Machine-learning estimates, not calculations

We ran ML-estimated r2SCAN+rVV10 on Fm-3m Ag(110) on Pnma MoO3(100) (remark: this method failed a lab check: work of separation) and found that its work of separation is 0.81 J/m².

We ran ML-estimated r2SCAN+rVV10 on orthorhombic Nb2C(100)/tetragonal Zr5Te4(110) and found that its work of separation is 2.26 J/m².

When tetragonal YSi2(001)/tetragonal MgAs4(100) is calculated with ML-estimated r2SCAN+rVV10 (remark: this method failed a lab check: work of separation), the work of separation is 0.89 J/m².

When cubic Pb(111)/cubic LaMg3(111) is calculated with ML-estimated r2SCAN+rVV10, the work of separation is 1.8 J/m².

We ran ML-estimated r2SCAN+rVV10 on P-3m1 PtSe2(0001) on Pm-3n Mo3Ge(100) and found that its work of separation is 2.05 J/m².

We ran ML-estimated r2SCAN+rVV10 on Fm-3m ScSb(100) on I4/mmm TaNi2(001) and found that its work of separation is 2.58 J/m².

When Ta-terminated TaB2(0001) with a W(110) overlayer is calculated with ML-estimated r2SCAN+rVV10 (remark: this method has passed no lab check, and failed one on pairs that react), the work of separation is 5.9 J/m².

When cubic Li3NbO4(100)/cubic GaAs(100) is calculated with ML-estimated r2SCAN+rVV10, the work of separation is 0.7 J/m².

When R-3c Ga2O3(0001) on P63/mmc SrCuAs(0001) is calculated with ML-estimated r2SCAN+rVV10, the work of separation is 1.65 J/m².

We ran ML-estimated r2SCAN+rVV10 on tetragonal Sn(101)/tetragonal MnPd(001) and found that its work of separation is 2.71 J/m².

We ran ML-estimated r2SCAN+rVV10 on R-3m Ti5Al2C3(0001) on Fm-3m LaN(100) (remark: this method failed a lab check: work of separation) and found that its work of separation is 2.38 J/m².

We ran ML-estimated r2SCAN+rVV10 on orthorhombic PtGe2(101)/tetragonal Rb2HgO2(001) (remark: this method failed a lab check: work of separation) and found that its work of separation is 0.36 J/m².

When cubic ZrN(100)/cubic Si(110) is calculated with ML-estimated r2SCAN+rVV10 (remark: this method failed a lab check: work of separation), the work of separation is 2.06 J/m².

We ran ML-estimated r2SCAN+rVV10 on I4/mmm NbPd3(101) on P63/mmc Sr(10-11) and found that its work of separation is 2.7 J/m².

We ran ML-estimated r2SCAN+rVV10 on orthorhombic Ni3B(001)/hexagonal Zr(10-10) and found that its work of separation is 5.7 J/m².

We ran ML-estimated r2SCAN+rVV10 on monoclinic Co2Al9(001)/orthorhombic Hf3AlN(001) and found that its work of separation is 3.16 J/m².

We ran ML-estimated r2SCAN+rVV10 on orthorhombic Ti2Se(100)/cubic ScPt(110) and found that its work of separation is 2.56 J/m².

We ran ML-estimated r2SCAN+rVV10 on tetragonal Nb21S8(100)/rhombohedral CdCl2(0001) (remark: this method failed a lab check: work of separation) and found that its work of separation is 0.51 J/m².

We ran ML-estimated r2SCAN+rVV10 on Pm-3m LaMg(110) on P21/c LaTaO4(100) (remark: this method failed a lab check: work of separation) and found that its work of separation is 1.57 J/m².

When tetragonal Sn(100)/hexagonal NdGa2(0001) is calculated with ML-estimated r2SCAN+rVV10, the work of separation is 2.06 J/m².

We ran ML-estimated r2SCAN+rVV10 on Fm-3m LaTe(100) on P6/mmm SrPd5(10-10) and found that its work of separation is 2.72 J/m².

We ran ML-estimated r2SCAN+rVV10 on P4132 Nb3Al2C(100) on P4/mbm KAlF4(001) (remark: this method failed a lab check: work of separation) and found that its work of separation is 0.54 J/m².

When cubic CaF2(110)/monoclinic YTaO4(001) is calculated with ML-estimated r2SCAN+rVV10, the work of separation is 1.04 J/m².

We ran ML-estimated r2SCAN+rVV10 on cubic FeNi3(110)/cubic PrCd(100) and found that its work of separation is 3.75 J/m².